Formula; Symmetry; Method; Mass per unit volume [g/cc]
YWN3; #26; ML-r²SCAN; 7.91
Nb2O5; #87; ML-rev-vdW-DF2; 4.47